# ML estimates for materials that may not exist (not calculations)

Calculations on trigonal NiAg$_4$Sb$_3$O$_{12}$ (P$\bar{3}$1m) with ML-r²SCAN yield a sunlight absorbed by an opaque piece of 77.4 %.
Calculations on NaLiSeO4 (P21/c) with ML-r²SCAN yield a Debye temperature of the mean phonon frequency of 738 K.
Calculations on orthorhombic ordered SrSi$_{0.5}$Ge$_{0.5}$ (Amm2) with ML-r²SCAN yield an elastic constant (C13) of 22 GPa.
With ML-r²SCAN + SOC, we obtain for monoclinic C$_8$H$_{10}$K$_2$Mg$_{10}$ (P2$_1$/c) a valence spin splitting coefficient α of 0.0000 eV Å.
With ML-r²SCAN+rVV10 shifted to the HSE06 gap, we obtain for orthorhombic CuAs$_2$H$_6$Cl$_2$ (Cmcm) an onset of direct absorption at 1 per μm of 2.81 eV.
Calculations on amorphous Hf84Te16 oxide with ML-r²SCAN+rVV10 (remark: a learned potential made the glass) yield a mean coordination of the cations of 6.04.
Calculations on monoclinic HfHAsO$_4$ (P2$_1$/c) with ML-r²SCAN+rVV10 and r²SCAN yield an electron polaron mass of 4.1 m_e.
Calculations on orthorhombic CuGeOC (Pmc2$_1$) with ML-r²SCAN yield a Debye temperature of the mean phonon frequency of 756 K.
Calculations on SrZnF4 (Cmc21) with ML-r²SCAN yield an elastic constant (C13) of 54 GPa.
Calculations on tetragonal AlMg$_2$LiS$_4$ (I$\bar{4}$) with ML-r²SCAN yield a r2SCAN gap without the coupling of 4.21 eV.
With ML-r²SCAN, we obtain for rhombohedral Ga$_2$RuLaHf$_4$ (R$\bar{3}$m) an absorption of a small sphere in water (400 to 700 nm) of 14.0 μm²/μm³.
Calculations on hexagonal Ni$_3$Tc$_{12}$Ca$_2$Ge$_8$C$_9$ (P6$_3$/mmc) with ML-r²SCAN yield a vibrational free energy (600 K) of -82 meV/atom.